Compound & Symmetry & System & Functional & Remark & Result \\
\hline
copper zinc oxide CuZn₄O₅ & C2/m, No. 12 & (301̄) surface plane & ML-r2SCAN+U & - & surface energy γ 0.93 J m-2 \\
yttrium palladium ruthenium germanide Y₂Pd₃RuGe₄ & P4̄m2, No. 115 & - & ML-r2SCAN & - & estimated band gap E_g 0.00 eV \\
Ni₁₂AlBi₃ intermetallic & P4/mmm, No. 123 & - & ML-r2SCAN & - & Drude plasma frequency 2.61 eV \\
amorphous Si₀.₇₁Y₀.₁₈Hf₀.₁₁Ox & - & - & ML-r2SCAN+rVV10 & a learned potential made the glass & Young's modulus E 77 GPa \\
palladium zirconium nitride PdZrN₂ & R3̄m, No. 166 & - & ML-r2SCAN & - & total (electronic + ionic) dielectric constant 49.8 \\
iron silver nitride Fe₁₂Ag₂N & P6/mmm, No. 191 & - & ML-r2SCAN & - & bulk modulus B 162 GPa \\
CsRbMn₅Pt₅I₂₄ & P2, No. 3 & - & ML-r2SCAN+U+rVV10 & - & average electron effective mass 1.38 m_0 \\
manganese zirconium selenide MnZrSe₂ & R3̄m, No. 166 & - & ML-r2SCAN & - & Drude plasma frequency 3.40 eV \\